Values estimated by a neural network (not simulated directly).

ML-r2SCAN+rVV10 run on BaMg₂As₂(0001)/Pr₂O₂S(0001) junction (remark: this method failed a lab check) finished: interfacial work of separation = 0.96 J/m2
ML-DFT (r2SCAN) run on Zr16TaCr7Pt8 [P4/mmm] finished: estimated E_gap = 0.00 eV
ML-r2SCAN, without spin-orbit coupling, over all directions run on Y₂PbSi₂S₈ [Cc] finished: effective mass of electrons = 1.93 m0
ML-DFT (r2SCAN) run on a-Si₀.₈₅Ta₀.₀₉Ti₀.₀₆O₁.₀₄₄N₀.₆₆₇ (remark: a learned potential made the glass) finished: estimated E_g including tail states = 2.11 eV